- Pb<sub>3</sub>GeTe<sub>3</sub>S in R3m, No. 160, (01-15) surface: ML-r²SCAN+rVV10 ionization potential 4.64 eV
- ZnMn<sub>3</sub>Se<sub>4</sub> in P-43m, No. 215, (110) surface: ML-r²SCAN+rVV10 ionization potential 5.88 eV
- Hf<sub>3</sub>PbO<sub>8</sub> in P-1, No. 2, (11-2) surface: ML-r2SCAN ionization potential 6.92 eV
- GaAs in P6<sub>3</sub>mc, No. 186, (11-20) surface: ML-r2SCAN ionization potential 5.18 eV